These calculated values have been blurred a little, so none is exact.

Based on approximate r²SCAN, the migration energy along [0 1 0] for Co migration by the vacancy mechanism in NiSi (Pnma, orthorhombic, on Ni's site, paired with a vacancy of Ni) is estimated at about 2.48 eV.
Property: Em in the (0 0 1) plane; system: S migration by the vacancy mechanism in SnO (P4/nmm, tetragonal, on O's site, paired with a vacancy of O, charge 0) (remark: The lowest form's or the saddle's largest moves, in the smaller cell and then in HSE06, add up to over 0.8 Å, so HSE06's value is less sure); approximate r²SCAN value: about 1.1 eV.
Evaluating the 3D migration barrier for Mg-vacancy-assisted migration of Mg-site Ga in MgO (No. 225, rock-salt, -1 charge state) with approximate r²SCAN gives 2.2 eV.
The approximate HSE06 number for the migration energy along [0 0 1] of In diffusing interstitially in GeO2 (No. 152, α-quartz, +1 charge state) (remark: The lowest form's or the saddle's largest moves, in the smaller cell and then in HSE06, add up to over 0.8 Å, so HSE06's value is less sure) is 0.36 eV.
For the 3D migration barrier for As diffusing interstitially in Y2O3 (No. 206, bixbyite, +3 charge state), the approximate HSE06 value is about 1.84 eV.
Next is Fe diffusing interstitially in HfO2 (No. 14, monoclinic, +3 charge state, unpaired electrons: 3) (remark: If the spin changes on the way, to 5 unpaired electrons, the barrier in r2SCAN could be as low as 3.09 eV; If the spin changes on the way, to 5 unpaired electrons, the barrier in HSE06 could be as low as 2.86 eV), where approximate r²SCAN puts the 3D migration barrier at about 3.56 eV.
As for Pt diffusing interstitially in MgO (No. 225, rock-salt, neutral), the 3D migration barrier with approximate HSE06 comes out at about 0.91 eV.
If you need the 3D migration barrier for H diffusing interstitially in ZnO (No. 186, wurtzite, +1 charge state), approximate HSE06 gives 0.45 eV.
